Machine-learning estimates, not calculations

Ti(0001) (P63/mmc) covered by Co2AlSi2(0001) (P-3m1) was studied in ML-predicted r²SCAN+rVV10, where its work of interfacial separation equals 4.5 J m-2.
Within ML-predicted r²SCAN+rVV10, GaF3(10-14) (R-3c) covered by Co(100) (Fm-3m) (remark: this method failed a lab check: work of separation) is found to have a work of interfacial separation of 1 J m-2.
KSmS2(0001) (R-3m) covered by Ni(111) (Fm-3m) was studied in ML-predicted r²SCAN+rVV10 (remark: this method failed a lab check: work of separation), where its work of interfacial separation equals 0.4 J m-2.
P63/mmc WS2(0001) on R-3m MgB9N(0001) was studied in ML-predicted r²SCAN+rVV10, where its work of interfacial separation equals 0.4 J m-2.
Within ML-predicted r²SCAN+rVV10, Si3N4(10-10) (P63/m) covered by MoN(10-11) (P63mc) (remark: this method failed a lab check: work of separation) is found to have a work of interfacial separation of 3.8 J m-2.
Within ML-predicted r²SCAN+rVV10, Ni3Si(111) (Pm-3m) covered by Mg(0001) (P63/mmc) is found to have a work of interfacial separation of 2.6 J m-2.
La2O2Te(102) (I4/mmm) covered by Sm2O2Te(102) (I4/mmm) was studied in ML-predicted r²SCAN+rVV10, where its work of interfacial separation equals 1.5 J m-2.
Within ML-predicted r²SCAN+rVV10, CaZrO3(001) (Pnma) covered by YSi2(10-10) (P6/mmm) (remark: this method failed a lab check: work of separation) is found to have a work of interfacial separation of 1.1 J m-2.
Within ML-predicted r²SCAN+rVV10, Ba3V2O8(01-12) (R-3m) covered by ZrOS(110) (P213) is found to have a work of interfacial separation of 1.3 J m-2.
Within ML-predicted r²SCAN+rVV10, Ti3O(10-10) (P-31c) covered by Au(100) (Fm-3m) is found to have a work of interfacial separation of 3.7 J m-2.
Within ML-predicted r²SCAN+rVV10, I41/amd Mo2N(101) on P21/m HfTe3(001) is found to have a work of interfacial separation of 2.1 J m-2.
Within ML-predicted r²SCAN+rVV10, BaMg2P2(0001) (P-3m1) covered by Mg(10-11) (P63/mmc) (remark: this method failed a lab check: work of separation) is found to have a work of interfacial separation of 0.8 J m-2.